Rough figures, taken from calculations and perturbed at random

approximate HSE06 gives the Ge_Al-Si_Al complex in wurtzite AlN (space group P63mc) a transition level below conduction band (+2/0) of 2.12 eV.

approximate HSE06 gives a Si vacancy beside a missing O atom in hafnon, HfSiO4 (remark: v_O–v_Si can rearrange into a lower defect) a -2/-3 thermodynamic level below the CBM of 1.14 eV.